Compound & Symmetry & Method & Formation enthalpy [eV atom⁻¹] \\
\hline
Zr₆Al₄CrPd₅ & #123 & ML-DFT-r2SCAN & -0.64 \\
Pd38Zn6As & Amm2 & ML-DFT (LDA) & -0.19 \\
GdScO₂ & #1 & ML-DFT-r2SCAN & -3.15 \\
Sr3Nd9Zn16Si16 & P-62m & ML-DFT-r2SCAN & -0.58 \\
BaTa₂N₄ & #9 & ML-DFT-r2SCAN & -1.27 \\
La₃Ti₆AsN₅ & #166 & ML-DFT-r2SCAN & -1.44 \\
Ca8Ti3P6O12 & Cmce & ML-r2SCAN+U & -2.67 \\
Mg₂AlZn₃Co₂Ag & #121 & ML-DFT-r2SCAN & -0.03 \\